crystal  symmetry  system  theory  remark  result
TiCu on ZnO(10-10)  -  -  ML-r2SCAN with HSE06 band edges  this method failed a lab check  E$_{c}$ − E$_{F}$ at the interface -0.27 eV
MoHfC$_{2}$  #166  -  ML-r²SCAN  -  G 206 GPa
amorphous B$_{12}$Fe$_{68}$Ga$_{20}$  -  -  ML-r²SCAN  a learned potential made the glass  formation energy 0.03 eV/atom
NdNaKAsO$_{5}$  #129  -  ML-r²SCAN  -  static relative permittivity 10.2
Pb(111) on a MgO(110) substrate  -  -  ML-r2SCAN+rVV10  this method failed a lab check  work of separation 0.89 J m-2
(La,Sr)O$_{x}$-inserted amorphous SiO$_{2}$/HfO$_{2}$ (inserted cations: 50% La, 50% Sr)  -  -  ML-r²SCAN  a learned potential made the glass; this method failed a lab check; the HfO2 is largely crystalline  Vth change -0.957 V
yttrium sesquiselenide  #29  (010)-oriented surface  ML-r²SCAN  -  IP 5.87 eV
amorphous H$_{3}$N$_{45}$O$_{9}$Si$_{43}$ (1.671 g/cc)  -  -  ML-r²SCAN  a learned potential made the glass  DC dielectric constant 5.46
SrPdCl4  I4/mcm  -  ML-r²SCAN  -  static relative permittivity 6.03
PdTa$_{2}$Se$_{4}$S$_{2}$  #12  (100)-oriented surface  ML-r²SCAN  -  adsorption energy E$_{ads}$ of H at the r2SCAN level 0.29 eV
NaLiRb2I4  I-4  -  ML-HSE  -  estimated band gap 4.77 eV
C$_{7}$H$_{9}$NO$_{3}$  #19  (310)-oriented surface  ML-r²SCAN  -  E$_{surf}$ 0.14 J m-2
Sn$_{2}$CoMn$_{3}$V$_{6}$O$_{24}$  #1  -  ML-r2SCAN+U  -  ΔH$_{f}$ -2.14 eV/atom
amorphous Zn63Hf25Al12 oxide  -  -  ML-r2SCAN+rVV10  a learned potential made the glass  density ρ 6.51 g/cm3
In$_{3}$Te$_{4}$I  #4  (001)-oriented surface  ML-r2SCAN+rVV10  -  E$_{surf}$ 0.20 J m-2
Na$_{3}$CoC$_{2}$O$_{6}$Br  #203  -  ML-r2SCAN+U and HSE06  -  static relative permittivity 6.18